Ga4MoSO12 (space group I-4m2) (temperature: 300) was studied in ML-r2SCAN, where its average lattice thermal conductivity κL at 300 K without isotope scattering (Boltzmann transport equation, r2SCAN) equals 3.3 W/mK.
monoclinic Sc2S3O10 (space group No. 14) (at 300 K) was studied in ML-r2SCAN, where its monoisotopic lattice thermal conductivity equals 1.46 W/mK.